Estimates for ideal, clean interfaces

1. P-4m2 AlInAs2(100) [zincblende (110)] on Fm-3m MgO(100): ML-predicted r²SCAN+rVV10 ideal work of separation (W_sep) 0.48 J/m^2
2. Cr3C2(101) grown on Cu2ZnGeSe4(101): ML-predicted r²SCAN+rVV10 (remark: this method failed a lab check: work of separation) ideal work of separation (W_sep) 2.62 J/m^2
3. P-6m2 MoC(10-10) on Fd-3m Ge(110): ML-predicted r²SCAN+rVV10 (remark: this method failed a lab check: work of separation) ideal work of separation (W_sep) 2.56 J/m^2
4. Mo2C(111) grown on t-HfO2(001): ML-predicted r²SCAN+rVV10 (remark: this method failed a lab check: work of separation) ideal work of separation (W_sep) 1.9 J/m^2
5. Na(110)/TiSi-terminated Ti5Si3(10−11) interface: ML-predicted r²SCAN+rVV10 (remark: this method has passed no lab check, and failed one on pairs that react) separation work 1.18 J/m^2
6. Cu3Al(001) grown on MnPd(001): ML-predicted r²SCAN+rVV10 ideal work of separation (W_sep) 3.25 J/m^2
7. I41/amd Sn(110) on Fd-3m Ge(110): ML-predicted r²SCAN+rVV10 (remark: this method failed a lab check: work of separation) ideal work of separation (W_sep) 1.38 J/m^2
8. YScO3(001) grown on MnF2(100): ML-predicted r²SCAN+rVV10 ideal work of separation (W_sep) 1.76 J/m^2
9. VNi3(001) grown on BaNbO3(110): ML-predicted r²SCAN+rVV10 ideal work of separation (W_sep) 2.43 J/m^2
10. PtCoO2(01-12) grown on NdS(100): ML-predicted r²SCAN+rVV10 ideal work of separation (W_sep) 2.34 J/m^2
11. NbO(110) grown on PrMg2(100): ML-predicted r²SCAN+rVV10 ideal work of separation (W_sep) 2.5 J/m^2
12. I4/mmm MoSi2(101) on P4/mbm YB4(110): ML-predicted r²SCAN+rVV10 ideal work of separation (W_sep) 3.08 J/m^2
13. NbRu(101) grown on NbP(001): ML-predicted r²SCAN+rVV10 ideal work of separation (W_sep) 4.43 J/m^2
14. Pm-3m FeNi3(111) on P63/mmc C(0001): ML-predicted r²SCAN+rVV10 ideal work of separation (W_sep) 0.55 J/m^2
15. Co2AlSi2(0001) grown on Nb3Se4(11-20): ML-predicted r²SCAN+rVV10 ideal work of separation (W_sep) 0.88 J/m^2
16. Ag(100) grown on Ta(100): ML-predicted r²SCAN+rVV10 ideal work of separation (W_sep) 2.91 J/m^2
17. Ni2B(110) grown on V3B4(112): ML-predicted r²SCAN+rVV10 ideal work of separation (W_sep) 5.03 J/m^2
18. Fm-3m ThO2(111) on Fd-3m C(110): ML-predicted r²SCAN+rVV10 ideal work of separation (W_sep) 1.64 J/m^2
19. Al(111) grown on BiOI(001): ML-predicted r²SCAN+rVV10 (remark: this method failed a lab check: work of separation) ideal work of separation (W_sep) 0.33 J/m^2
20. CaF2(111) grown on Pb3O4(100): ML-predicted r²SCAN+rVV10 ideal work of separation (W_sep) 0.54 J/m^2
21. LaPd3(111) grown on Rh2P(111): ML-predicted r²SCAN+rVV10 ideal work of separation (W_sep) 2.48 J/m^2
22. Ta2Ni(110) grown on IrGe(001): ML-predicted r²SCAN+rVV10 ideal work of separation (W_sep) 4.82 J/m^2
23. P-3m1 Ta2C(01-11) on P63/mmc Hf(10-10): ML-predicted r²SCAN+rVV10 ideal work of separation (W_sep) 4.24 J/m^2
24. Mo5Si3(110) grown on BaNiF6(10-10): ML-predicted r²SCAN+rVV10 (remark: this method failed a lab check: work of separation) ideal work of separation (W_sep) 2.72 J/m^2